Approximate values: calculated results with some random noise added.

In approximate r2SCAN, the ΔE relative to the closest pair (lowest found, q = -1, d = 2.95 Å) associated with the Ge–Al complex (Ge_C–Al_C) in carbon (Fd-3m, no. 227) is about -3.31 eV.
The approximate r2SCAN ΔE relative to the closest pair (lowest found, q = 0, d = 4.41 Å) for the K–F complex (K_Sn–F_O) in alpha-tin monoxide is 0.38 eV.
Next is the Y–F complex (Y_Zr–F_O) in monoclinic zirconia, where approximate r2SCAN puts the ΔE relative to the closest pair (lowest found, q = 0, d = 4.31 Å) at about 0.09 eV.
Estimated ΔE relative to the closest pair (lowest found, q = -2, d = 3.15 Å) for the Sc–B complex (Sc_Si–B_C) in 4H-silicon carbide (remark: B_C–Sc_Si can rearrange into a lower defect) (approximate r2SCAN): about -1.15 eV.
In the case of the N–B complex (N_Ge–B_Ge) in diamond-cubic germanium (Fd-3m, no. 227), the ΔE relative to the closest pair (lowest found, q = 0, d = 4.71 Å) from approximate r2SCAN is about -0.1 eV.
If you need the ΔE relative to the closest pair (lowest found, q = -3, d = 4.02 Å) for the vacancy–F complex (V_Hf–F_O) in hafnium oxide (Pca2_1, no. 29) (remark: F_O–v_Hf can rearrange into a lower defect), approximate r2SCAN gives 1.18 eV.
